Estimated by a model fitted to DFT

* I4/mmm TiGa3(101)/P6_3/mmc scandium oxysulfide (0001) junction: ML-r2SCAN+rVV10 (remark: this method failed a lab check: work of separation) work of separation 0.68 J/m^2
* Pm-3n V3Sn(111)/P6_3/mmc holmium(0001) junction: ML-r2SCAN+rVV10 work of separation 3.32 J/m^2